1. Rh (111)/Ti-terminated Ti5Si3 (0001) (Mn5Si3 type): ML-r²SCAN+rVV10 equilibrium interface separation deq 1.3 angstrom
2. CuPd (110)/Ta2O5 (111) (B-type pentoxide type): ML-r²SCAN+rVV10 equilibrium interface separation deq 1.8 angstrom